Machine-learned estimates follow: all values approximate what the named method would give, and none is a calculation or measurement. Some random noise has been added.

The ML-predicted HSE06 prediction for the pair binding energy (energy of the isolated neutral defects minus that of the neutral pair) of the first-neighbour pair formed by an empty N lattice site and Zn at a site normally held by B in cubic BN is 5.8 eV.
The ML-predicted HSE06 binding energy (cost of moving the two defects far apart, all species neutral) for InGaAs2 containing a single Na interstitial and a single Hf interstitial as nearest neighbours is about -0.3 eV.
The binding energy (energy released when two neutral defects form a neutral pair) obtained with ML-predicted HSE06 for the first-neighbour pair formed by interstitial Na and C substituting for N in cubic BN is about 4.37 eV.
We consider the Ba_Ga substitutional defect and a single Ta interstitial on neighbouring sites in zinc-blende GaSb, for which the ML-predicted HSE06 binding energy (energy released when two neutral defects form a neutral pair) is 1.7 eV.
The ML-predicted HSE06 result for the neutral binding energy (referenced to the two isolated neutral defects, positive if pairing is favoured) of the 1NN complex of an extra N atom between lattice sites with Sc occupying one La site in LaAlO3 is about 1.5 eV.
We report the ML-predicted HSE06 neutral-state binding energy for Fe at a site normally held by Cu and interstitial Hf on neighbouring sites in Cu2O as about 1.2 eV.
In the ML-predicted HSE06 description of the nearest-neighbour pair of an extra Cu atom between lattice sites and an extra F atom between lattice sites in α-quartz SiO2, the binding energy (cost of moving the two defects far apart, all species neutral) is 5.25 eV.
For the Zn vacancy in the first coordination shell of a single Sb atom replacing Zn in zinc-blende ZnSe, the pair binding energy (neutral charge states, negative if unbound) at the ML-predicted HSE06 level of theory is 3.2 eV.
If you need the neutral-pair binding energy (positive when the pair is more stable than its separate neutral parts) for F at a site normally held by C and Bi on a host lattice site in adjacent positions in the diamond lattice, ML-predicted HSE06 gives 4.0 eV.
Estimated binding energy (separated minus paired, all defects neutral) for O at a site normally held by Te immediately neighbouring a single Al atom replacing Cd in CdTe (ML-predicted HSE06): 1.01 eV.
ML-predicted HSE06 puts the defect-pair binding energy (all species neutral, positive for attraction) for N on the O sublattice next to a single O interstitial in monoclinic ZrO2 at 1.5 eV.
The short answer is that the ML-predicted HSE06 neutral complex binding energy for a pair of adjacent defects in HfZrO4 (Pc) comprising Re occupying one Zr site and the Sr_Hf substitutional defect is 2.0 eV.
Checked the ML-predicted HSE06 binding energy (cost of moving the two defects far apart, all species neutral) for Cr at a site normally held by Cu and the Mo interstitial side by side in Cu2O (Pn-3m) and got about 2.2 eV.
